Surrogate-model predictions

ML-estimated r²SCAN+rVV10 predicts that fcc Co(110) deposited on cubic Mg<sub>2</sub>Sn(110) (remark: this method failed a lab check: work of separation) has a work of separation of 2.29 J/m². ML-estimated r²SCAN+rVV10 predicts that MoN-terminated δ-MoN-type MoN(11−20) covered by CoAl(110) (remark: this method has passed no lab check, and failed one on pairs that react) has a work of separation of 3.28 J/m². ML-estimated r²SCAN+rVV10 gives hexagonal MgTe(10-10) deposited on cubic C(111) a work of separation of 1.54 J/m². ML-estimated r²SCAN+rVV10 predicts that orthorhombic SrSn(001) deposited on hexagonal BeO(11-20) (remark: this method failed a lab check: work of separation) has a work of separation of 0.37 J/m². ML-estimated r²SCAN+rVV10 predicts that tetragonal HfO<sub>2</sub>(100) deposited on trigonal Ge<sub>2</sub>As<sub>2</sub>Te<sub>5</sub>(0001) has a work of separation of 0.52 J/m². ML-estimated r²SCAN+rVV10 predicts that cubic HfC(100) deposited on cubic RbBr(100) (remark: this method failed a lab check: work of separation) has a work of separation of 0.32 J/m². ML-estimated r²SCAN+rVV10 predicts that wurtz-kesterite Ag<sub>2</sub>ZnSiS<sub>4</sub>(010) deposited on β-FeSi<sub>2</sub>(110) has a work of separation of 1.33 J/m². ML-estimated r²SCAN+rVV10 predicts that cubic InAs(110) deposited on cubic RbBr(110) has a work of separation of 0.23 J/m². ML-estimated r²SCAN+rVV10 gives Fm-3m CoSi2(111) on Pm-3n Nb3Sn(111) a work of separation of 3.89 J/m². ML-estimated r²SCAN+rVV10 predicts that α-V<sub>3</sub>S(110) deposited on tetragonal Zr<sub>9</sub>S<sub>2</sub>(001) has a work of separation of 3.08 J/m². ML-estimated r²SCAN+rVV10 predicts that Fm-3m LiCl(100) on Fm-3m BaSe(100) has a work of separation of 0.31 J/m². ML-estimated r²SCAN+rVV10 gives cubic Ir(100) deposited on trigonal HfSe<sub>2</sub>(0001) (remark: this method failed a lab check: work of separation) a work of separation of 1.26 J/m². ML-estimated r²SCAN+rVV10 gives body-centered tetragonal In(101) deposited on rhombohedral Bi<sub>2</sub>Te<sub>2</sub>Se(0001) (remark: this method failed a lab check: work of separation) a work of separation of 0.42 J/m². ML-estimated r²SCAN+rVV10 gives cubic HoTe(100) deposited on cubic SrZrO<sub>3</sub>(100) (remark: this method failed a lab check: work of separation) a work of separation of 1.36 J/m². ML-estimated r²SCAN+rVV10 predicts that orthorhombic ZnSiN<sub>2</sub>(100) deposited on orthorhombic Ca<sub>2</sub>Ge(011) has a work of separation of 1.93 J/m². ML-estimated r²SCAN+rVV10 predicts that orthorhombic TiSi(110) deposited on monoclinic TaON(100) (remark: this method failed a lab check: work of separation) has a work of separation of 1.62 J/m². ML-estimated r²SCAN+rVV10 gives Td-TaIrTe<sub>4</sub>(001) deposited on tetragonal Bi<sub>2</sub>O<sub>2</sub>Se(101) (remark: this method failed a lab check: work of separation) a work of separation of 0.38 J/m². ML-estimated r²SCAN+rVV10 predicts that cubic TiRu(110) deposited on hexagonal Nb<sub>3</sub>Te<sub>4</sub>(10-10) has a work of separation of 2.07 J/m². ML-estimated r²SCAN+rVV10 predicts that monoclinic Nb<sub>6</sub>C<sub>5</sub>(11-1) deposited on orthorhombic BaGeO<sub>3</sub>(001) (remark: this method failed a lab check: work of separation) has a work of separation of 1.31 J/m². ML-estimated r²SCAN+rVV10 gives hexagonal Ho(0001) deposited on L12 Ni<sub>3</sub>Si(111) a work of separation of 3.65 J/m². ML-estimated r²SCAN+rVV10 gives CsCl-type PrHg(111) deposited on orthorhombic InI(010) (remark: this method failed a lab check: work of separation) a work of separation of 1.48 J/m². ML-estimated r²SCAN+rVV10 predicts that hexagonal HfB<sub>2</sub>(0001) deposited on orthorhombic RuGa<sub>2</sub>(001) (remark: this method failed a lab check: work of separation) has a work of separation of 4.75 J/m². ML-estimated r²SCAN+rVV10 gives hexagonal LiPd(0001) deposited on rhombohedral SbI<sub>3</sub>(0001) (remark: this method failed a lab check: work of separation) a work of separation of 1.62 J/m². ML-estimated r²SCAN+rVV10 gives Fm-3m Ca(110) on Aem2 Bi2TeO5(100) (remark: this method failed a lab check: work of separation) a work of separation of 1.06 J/m².